Surrogate-model predictions

Pt₃Sn(111) bonded to PbWO₄(001) (scheelite type)
functional: surrogate r²SCAN+rVV10
remark: this method failed a lab check: a work of adhesion's change between two substrates
work of separation W_sep: 0.71 J m⁻²